Estimates, from a fitted model

Columns: ML-estimated energy gap [eV]; ML-estimated melting point [K]; ML-estimated Debye temperature [kelvin]
Rb2.7K0.3Bi2Cl9 | 3.08 820 156
Cu2Ge(AsS3)2 | 1.76 800 263
Ba2ErAsO6 | 4.57 2100 461
In1.2Sb0.8O3 | 3.08 1400 310
NdAsO3 | 3.58 1500 363
Tl0.8In0.91Sn0.09Se2 | 1.73 940 151
Sm9Al3WO21 | 4.21 2200 420
Be0.25Cd0.75Se | 2.27 1400 215
Sm3Sb4.9Ti0.1O12 | 3.09 1400 301
Mg0.01Pb0.99Bi2Te4 | 0.20 890 158
ZnCuO2 | 1.86 1600 386
Ag3NbTe3.05Se0.95 | 1.43 1000 150
TaCl2.9F0.1 (Fd-3m) | 1.34 830 192
Cs2CuLiSe3 | 1.24 900 156
NaK3Ge3Se8 (P4/nbm) | 2.30 800 168
Gd2GeO5 | 5.49 2100 362
Na2.95K0.05As (Fm-3m) | 1.01 1100 297
Cs2RbYI6 (P21/c) | 3.80 940 103
SmCl0.8Br0.2O (P4/nmm) | 4.92 1700 297
Sr4.8La0.2B3ClO9 | 5.61 1800 382
HoFeSe3 | 0.56 1400 226
Na2PtN0.4I5.6O18 | 2.45 680 233
BaTa2Co3H2O10 | 2.56 1600 397
Ca5Hg2(BS3)4F2 (C2/c) | 2.89 1200 260
MgCd2Hg2Se5 | 1.18 1200 166
Rb2SnBr0.6F5.4 | 4.64 930 208
LaP66 | 0.93 910 326
Ca5TaN5 (Cm) | 2.13 1900 433
InBi0.3Sb0.7Se3 | 1.08 940 177
Cu3NbS3.92Se0.08 | 2.57 1400 289
B2PSe4 (C2/c) | 2.24 800 206
Eu2MnSi2S6O | 2.54 1400 277